Machine-learning estimates, not calculations

{"compound": "Ta(110) on a TbZn(111) substrate", "method": "surrogate r2SCAN+rVV10", "work of separation [J/m²]": 3.16}
{"compound": "NdB3O6(10-1) on an orthorhombic SrZrO3(010) substrate", "method": "surrogate r2SCAN+rVV10", "work of separation [J/m²]": 1.32}
{"compound": "P21/c Pt5Se4(001) on P213 OsSi(110)", "method": "surrogate r2SCAN+rVV10", "remark": "this method failed a lab check: work of separation", "work of separation [J/m²]": 2.19}
{"compound": "TiAl3(001) on a Si(111) substrate", "method": "surrogate r2SCAN+rVV10", "remark": "this method failed a lab check: work of separation", "work of separation [J/m²]": 2.97}
{"compound": "InGaP2(100) [zincblende (110)] on a Li2S(110) substrate", "method": "surrogate r2SCAN+rVV10", "work of separation [J/m²]": 1.22}
{"compound": "P6/mmm LaZn5(0001) on Fm-3m SrTe(100)", "method": "surrogate r2SCAN+rVV10", "remark": "this method failed a lab check: work of separation", "work of separation [J/m²]": 0.86}
{"compound": "Bi(01-12) on a ZrSiSe(001) substrate", "method": "surrogate r2SCAN+rVV10", "work of separation [J/m²]": 0.32}
{"compound": "ErMg(100) on a CsF(100) substrate", "method": "surrogate r2SCAN+rVV10", "remark": "this method failed a lab check: work of separation", "work of separation [J/m²]": 0.62}